formula  symmetry  case  method  remark  result
non-crystalline Si₃As₄₇Te₅₀  -  -  ML-r2SCAN+D3  a learned potential made the glass  predicted bandgap without tail states 1.0 eV
orthorhombic Ba₂BiSbS₅  No. 36  temperature: 300  ML-r2SCAN+rVV10  -  isotropic average of the lattice thermal conductivity tensor at 300 K without isotopic disorder (phonon Boltzmann equation, r2SCAN meta-GGA) 0.9 W m-1 K-1
orthorhombic MgPt₄In₂  No. 20  -  ML-r2SCAN meta-GGA  -  Drude plasma frequency 4.6 eV
rhombohedral Bi₂SeS₂ (112̄0) surface  No. 166  -  ML-r2SCAN+rVV10  -  surface energy 0.5 J m⁻²